Estimates for ideal, clean interfaces

- tetragonal NbPd3(001)/cubic LuNiSb(100) interface: ML-predicted r2SCAN+rVV10 (remark: this method failed a lab check: work of separation) work of separation 3.19 J/m²
- Fm-3m Th(100) on P63/mmc NiSb(0001): ML-predicted r2SCAN+rVV10 work of separation 3.81 J/m²
- tetragonal ZrAl3(001)/orthorhombic PtF4(010) interface: ML-predicted r2SCAN+rVV10 (remark: this method failed a lab check: work of separation) work of separation 4.19 J/m²
- cubic CaSe(100)/tetragonal CuAlTe2(110) interface: ML-predicted r2SCAN+rVV10 work of separation 0.46 J/m²
- orthorhombic ZrGe2(021)/tetragonal CoSn2(101) interface: ML-predicted r2SCAN+rVV10 work of separation 1.41 J/m²
- hexagonal NbSe2(0001)/hexagonal Ni3N(10-11) interface: ML-predicted r2SCAN+rVV10 work of separation 2.23 J/m²
- Pd(111) on Mo-terminated cubic perovskite-structured SrMoO3(001): ML-predicted r2SCAN+rVV10 (remark: this method has passed no lab check, and failed one on pairs that react) work of separation 2.34 J/m²
- Ti(0001) on scheelite-structured CaWO4(112): ML-predicted r2SCAN+rVV10 (remark: this method failed a lab check: a work of adhesion's change between two substrates) work of separation 2.32 J/m²
- orthorhombic Bi2GeO5(110)/orthorhombic Cs2S(001) interface: ML-predicted r2SCAN+rVV10 work of separation 1 J/m²
- rhombohedral AlF3(11-20)/SnSe(010) [Cmcm] interface: ML-predicted r2SCAN+rVV10 work of separation 0.23 J/m²
- orthorhombic Cu2SnTe3(101)/rhombohedral Bi2Se3(0001) interface: ML-predicted r2SCAN+rVV10 (remark: this method failed a lab check: work of separation) work of separation 0.36 J/m²
- orthorhombic YGe(111)/hexagonal Pd2Ge(10-10) interface: ML-predicted r2SCAN+rVV10 work of separation 2.61 J/m²
- orthorhombic CaAg(010)/orthorhombic Fe3C(110) interface: ML-predicted r2SCAN+rVV10 work of separation 2.15 J/m²
- Al(111) on scheelite-structured BaWO4(001): ML-predicted r2SCAN+rVV10 (remark: this method failed a lab check: a work of adhesion's change between two substrates) work of separation 0.58 J/m²
- P-62m Pt2Ge(11-21) on I4/mmm Gd2BiO2(101): ML-predicted r2SCAN+rVV10 work of separation 1.65 J/m²
- rhombohedral Bi(01-15)/orthorhombic Mo2C(010) interface: ML-predicted r2SCAN+rVV10 work of separation 2.25 J/m²